Estimated by a model fitted to DFT

We ran surrogate r2SCAN+rVV10 on the interface between TiAl(101) and Nb₂C(0001) (remark: this method has passed no lab check, and failed one on pairs that react) and found that its work of separation is 4.3 J/m².

When PdTe₂(0001) (P-3m1) on YH₂(110) (Fm-3m) is calculated with surrogate r2SCAN+rVV10, the work of separation is 1.8 J/m².

We ran surrogate r2SCAN+rVV10 on P63/mmc WSe2(0001) on I41/amd ScPO4(100) and found that its work of separation is 0.3 J/m².

When Ni₃Sn₄(20-1) (C2/m) on K₂PtS₂(011) (Immm) is calculated with surrogate r2SCAN+rVV10 (remark: this method failed a lab check: work of separation), the work of separation is 0.7 J/m².

When I4/mmm Ba2ZrS4(001) on Fm-3m NaF(100) is calculated with surrogate r2SCAN+rVV10, the work of separation is 0.3 J/m².

When Ho(0001) (P6₃/mmc) on Na(110) (Im-3m) is calculated with surrogate r2SCAN+rVV10, the work of separation is 1 J/m².

When Pnma Ni2Ge(101) on P63/mmc Tl(10-10) is calculated with surrogate r2SCAN+rVV10, the work of separation is 1.5 J/m².

We ran surrogate r2SCAN+rVV10 on Ti₃Se₄(10-10) (P6₃/m) on Bi₂MgO₆(110) (P4₂/mnm) (remark: this method failed a lab check: work of separation) and found that its work of separation is 4.3 J/m².

When Ir₂Si(010) (Pnma) on FePt(100) (P4/mmm) is calculated with surrogate r2SCAN+rVV10, the work of separation is 4.5 J/m².

When Bi₂GeO₅(100) (Cmc2₁) on Rb₂S₃(010) (Cmc2₁) is calculated with surrogate r2SCAN+rVV10, the work of separation is 0.8 J/m².

When Cr₅B₃(112) (I4/mcm) on Bi₂Te₂Se(0001) (R-3m) is calculated with surrogate r2SCAN+rVV10 (remark: this method failed a lab check: work of separation), the work of separation is 2.5 J/m².

We ran surrogate r2SCAN+rVV10 on Pm-3m ScPt(110) on Pnma Ca2Si(100) (remark: this method failed a lab check: work of separation) and found that its work of separation is 1.4 J/m².

When Sn(110) (I4₁/amd) on CuI(110) (F-43m) is calculated with surrogate r2SCAN+rVV10 (remark: this method failed a lab check: work of separation), the work of separation is 0.5 J/m².

When NiSi₂(110) (Fm-3m) on ScSe(100) (Fm-3m) is calculated with surrogate r2SCAN+rVV10, the work of separation is 1.6 J/m².

When Hf₅Si₃(0001) (P6₃/mcm) on HfIr₃(100) (Pm-3m) is calculated with surrogate r2SCAN+rVV10, the work of separation is 5.4 J/m².

We ran surrogate r2SCAN+rVV10 on YP(100) (Fm-3m) on ZrRu(100) (Pm-3m) and found that its work of separation is 2.9 J/m².

When Si₂N₂O(110) (Cmc2₁) on MgB₉N(0001) (R-3m) is calculated with surrogate r2SCAN+rVV10, the work of separation is 2.3 J/m².

When I4/mcm Ta2Ni(211) on Fd-3m Si(100) is calculated with surrogate r2SCAN+rVV10 (remark: this method failed a lab check: work of separation), the work of separation is 4 J/m².

We ran surrogate r2SCAN+rVV10 on F-43m TmNiSb(100) on Fd-3m Si(100) and found that its work of separation is 2.3 J/m².

When Pnma NiGe(011) on I4/mmm HfH2(101) is calculated with surrogate r2SCAN+rVV10, the work of separation is 2.4 J/m².

We ran surrogate r2SCAN+rVV10 on Ni₃B(010) (Pnma) on TiAl(101) (P4/mmm) and found that its work of separation is 5.1 J/m².

We ran surrogate r2SCAN+rVV10 on Ba₂In₂O₅(100) (Ima2) on InGaSb₂(112) (P-4m2) [zincblende (110)] and found that its work of separation is 2 J/m².

When Pm-3m Pd3Sn(110) on Cmcm InVO4(010) is calculated with surrogate r2SCAN+rVV10 (remark: this method failed a lab check: work of separation), the work of separation is 1.3 J/m².

We ran surrogate r2SCAN+rVV10 on P6422 TaSi2(0001) on P63/mmc Lu(0001) and found that its work of separation is 3.5 J/m².

We ran surrogate r2SCAN+rVV10 on LuRh₂(110) (Fd-3m) on MgB₂(10-11) (P6/mmm) and found that its work of separation is 3.4 J/m².

We ran surrogate r2SCAN+rVV10 on R-3c GaF3(10-14) on P4/nmm Ba2OTe(001) and found that its work of separation is 0.5 J/m².

When ZrAl₃(001) (I4/mmm) on HfIr₃(111) (Pm-3m) is calculated with surrogate r2SCAN+rVV10, the work of separation is 4.7 J/m².

When Pnma IrSi(101) on I41/a SrZnF4(101) is calculated with surrogate r2SCAN+rVV10 (remark: this method failed a lab check: work of separation), the work of separation is 1.3 J/m².

When the interface between Hf(0001) and Na₂O(111) is calculated with surrogate r2SCAN+rVV10 (remark: this method failed a lab check: a work of adhesion's change between two substrates), the work of separation is 0.6 J/m².

We ran surrogate r2SCAN+rVV10 on ScSe(100) (Fm-3m) on Nb₃Pt(100) (Pm-3n) and found that its work of separation is 2.2 J/m².

We ran surrogate r2SCAN+rVV10 on Mo₂N(001) (I4₁/amd) on AlSb(100) (F-43m) (remark: this method failed a lab check: work of separation) and found that its work of separation is 2.2 J/m².

We ran surrogate r2SCAN+rVV10 on Ti₅Si₃(0001) (P6₃/mcm) on Cs₂TeCl₆(111) (Fm-3m) (remark: this method failed a lab check: work of separation) and found that its work of separation is 1.6 J/m².